These calculated values have been blurred a little, so none is exact

approximate HSE06 run on cubic Y2O3 (space group Ia-3), complex of Si replacing an Y atom and a vacant O site finished: binding energy (positive if they attract) (between neutral defects) = 0.77 eV
approximate HSE06 run on α-Al2O3, nearest-neighbor pair of a Cu atom at an interstitial site and Ca on the Al site (remark: the host may rearrange around Ca_Al–Cu_i(-2); the host may rearrange around Cu_i(-1)) finished: binding energy (positive if they attract) (Ca_Al(-1) + Cu_i(-1) → Ca_Al–Cu_i(-2)) = 0.25 eV
approximate HSE06 run on zinc-blende InP, Mg replacing an In atom beside Be substituting for In finished: binding energy for E_F pinned at the valence band's top = -0.01 eV
approximate HSE06 run on wurtzite AlN (space group P63mc), B on Al's site next to Li on Al's site finished: neutral binding energy = 0.66 eV
approximate HSE06 run on cubic GaP, zinc substituting for gallium beside zinc in place of one gallium atom finished: binding energy (positive if they attract) (Zn_Ga(-1) + Zn_Ga(-1) + 2 h⁺ → Zn_Ga–Zn_Ga(0)) = -0.07 eV
approximate HSE06 run on bulk 2H-MoS2, Nb on the Mo site next to O on the S site finished: stabilization energy of the pair in Nb_Mo(-1) + O_S(0) → Nb_Mo–O_S(-1) = -0.13 eV
approximate HSE06 run on h-BN, C_B substitutional defect and the C-on-B substitution on neighbouring sites finished: defect-pair binding energy for C_B(-1) + C_B(0) → C_B–C_B(-1) = -0.44 eV
approximate HSE06 run on InGaZnO4 (space group P2/m), Al_Zn substitutional defect and Al on the Ga sublattice side by side, an ordered alloy finished: binding energy associated with Al_Ga(0) + Al_Zn(+1) → Al_Ga–Al_Zn(+1) = -0.08 eV
approximate HSE06 run on wurtzite BeO (space group P63mc), nearest-neighbour configuration of the V_O defect and a vacancy on the O sublattice finished: binding energy (positive if they attract) (between neutral defects) = 0.67 eV
approximate HSE06 run on zinc-blende GaAs (space group F-43m), nearest-neighbour pair of a vacancy left by a missing As atom and the Zn-on-Ga substitution (remark: the host may rearrange around Zn_Ga–v_As(-2); v_As can rearrange into a lower defect) finished: charge-conserving binding energy for Zn_Ga(-1) + v_As(-1) → Zn_Ga–v_As(-2) = 0.04 eV
approximate HSE06 run on hexagonal GaN, first-neighbour pair formed by Cd at a site normally held by Ga and Cd on the Ga sublattice finished: fixed-charge binding energy for Cd_Ga(-1) + Cd_Ga(-1) → Cd_Ga–Cd_Ga(-2) = 0.03 eV
approximate HSE06 run on HfSiO4 (space group I41/amd), complex of the oxygen vacancy and a vacant oxygen site finished: complex binding energy for total charge +2 = 1.18 eV